crystal & space group & theory & vibrational free energy at 100 K [meV atom⁻¹] \\
\hline
Ni2Po3As6O19 & I41/amd & ML-r²SCAN+U & 65.6 \\
ordered ZnGe0.5Si0.5P2 & I-4 & ML-r²SCAN & 47.1 \\
Nd2(CO3)3 & I213 & ML-r²SCAN & 102.7 \\
CdBiF7 & C2/m & ML-r²SCAN & 41.4 \\
Ba2SiSb4S10 & P42/mbc & ML-r²SCAN+rVV10 & 29.2 \\
MnAl2Te4 & I-42m & ML-r²SCAN+rVV10 & 22.4 \\
Sm2O2(CN2) & I-42d & ML-r²SCAN & 80.9 \\
AlCrS4I2O16 & C2/m & ML-r²SCAN+U & 90.4 \\
RbS & I4/mcm & ML-r²SCAN+rVV10 & 15.5 \\
Nd4SeS3Cl4O12 & Pnma & ML-r²SCAN & 65.6 \\
K2Sc3PbI6F9 & P-1 & ML-r²SCAN & 26.3 \\
Ba6P3N & Im-3 & ML-r²SCAN+rVV10 & 14.9 \\